A fitted model's guesses for materials that may not exist (not simulated directly):

[ML-r2SCAN+rVV10 with HSE06 band edges] CoSi2 (111)–monolayer BiOCl interface (remark: this method failed a lab check): Φ_Bn = 0.24 eV
[ML-r2SCAN+rVV10 with HSE06 band edges] monolayer PdSe2 on TiN(100) (remark: this method failed a lab check): Φ_Bn = 0.66 eV
[ML-r2SCAN+rVV10 with HSE06 band edges] TiTe2–monolayer HfSe2 interface (remark: this method failed a lab check): Φ_Bn = 0.31 eV
[ML-r2SCAN+rVV10 with HSE06 band edges] monolayer SnS on Ir(100) (remark: this method failed a lab check): Φ_Bn = 0.80 eV
[ML-r2SCAN+rVV10 with HSE06 band edges] TiN (100)–monolayer TiS3 interface (remark: this method failed a lab check): Φ_Bn = 0.08 eV
[ML-r2SCAN+rVV10 with HSE06 band edges] AuIn2 (111)–monolayer MoTe2 interface (remark: this method failed a lab check): Φ_Bn = 0.53 eV
[ML-r2SCAN+rVV10 with HSE06 band edges] monolayer SnSe on TiS2 (remark: this method failed a lab check): Φ_Bn = 1.56 eV
[ML-r2SCAN+rVV10 with HSE06 band edges] Ag (100)–monolayer GaS interface (remark: this method failed a lab check): Φ_Bn = 0.45 eV
[ML-r2SCAN+rVV10 with HSE06 band edges] RhTe2–monolayer MoSSe (S side down) interface (remark: this method failed a lab check): Φ_Bn = 0.59 eV
[ML-r2SCAN+rVV10 with HSE06 band edges] Mo (111)–monolayer MoSSe (S side down) interface (remark: this method failed a lab check): Φ_Bn = 0.70 eV
[ML-r2SCAN+rVV10 with HSE06 band edges] Ru (0001)–monolayer BiOBr interface (remark: this method failed a lab check): Φ_Bn = -0.49 eV
[ML-r2SCAN+rVV10 with HSE06 band edges] Hf (0001)–monolayer MoTe2 interface (remark: this method failed a lab check): Φ_Bn = 0.61 eV
[ML-r2SCAN+rVV10 with HSE06 band edges] Nb (110)–monolayer antimonene interface (remark: this method failed a lab check): Φ_Bn = 0.76 eV
[ML-r2SCAN+rVV10 with HSE06 band edges] NbN (100)–monolayer MoSSe (S side down) interface (remark: this method failed a lab check): Φ_Bn = 0.31 eV
[ML-r2SCAN+rVV10 with HSE06 band edges] Ti2CCl2–monolayer WSSe (Se side down) interface (remark: this method failed a lab check): Φ_Bn = 1.45 eV
[ML-r2SCAN+rVV10 with HSE06 band edges] monolayer ZrSe3 on Ti2CCl2 (remark: this method failed a lab check): Φ_Bn = 0.41 eV